# Learned estimates of DFT results (not calculations)

## Be6Zn9Ni5O20 [Pmn21], interstitial Ni
ML-hybrid DFT (HSE06) results
remark: further charges may be stable
transition level ε(+1/0) measured from the VBM: 2.51 eV

## B1 O6 Pd1 Ta1 [P-1], O_i center
ML-r²SCAN with HSE06 band edges results
remark: further charges may be stable
transition level ε(+1/0) measured from the VBM: 1.05 eV

## Ge1 S2 [P4_2/nmc], F_S center
ML-r²SCAN+rVV10 with HSE06 band edges results
remark: further charges may be stable
transition level ε(+1/0) measured from the VBM: 0.95 eV

## ordered AlSb0.125As0.875 [F-43m], Co_Al center
ML-hybrid DFT (HSE06) results
remark: further charges may be stable
transition level ε(+1/0) measured from the VBM: 0.01 eV